Neural-network predictions for known or invented materials.

film of CrB(010) [Cmcm] on WS2(0001) [P6_3/mmc]; ML-r2SCAN+rVV10; shortest distance across the interface: 2.2 Å
R-3c InF3(0001) on P21/c ZrO2(110); ML-r2SCAN+rVV10; shortest distance across the interface: 2.0 Å
film of Ag2GeO3(001) [P2_12_12_1] on AlAs(110) [F-43m]; ML-r2SCAN+rVV10; shortest distance across the interface: 1.7 Å
film of BiTaO4(010) [Pnna] on SrF2(110) [Fm-3m]; ML-r2SCAN+rVV10; shortest distance across the interface: 2.4 Å
film of Cr5B3(001) [I4/mcm] on Sr3P2O8(0001) [R-3m]; ML-r2SCAN+rVV10; shortest distance across the interface: 2.2 Å
F-43m LiAlGe(110) on P42/mnm GeO2(110); ML-r2SCAN+rVV10; shortest distance across the interface: 1.8 Å
I-42d MgGeAs2(100) on F-43m InAs(110); ML-r2SCAN+rVV10; shortest distance across the interface: 2.4 Å
film of Cu3TaS4(110) [P-43m] on MoS2(0001) [P6_3/mmc]; ML-r2SCAN+rVV10; shortest distance across the interface: 2.2 Å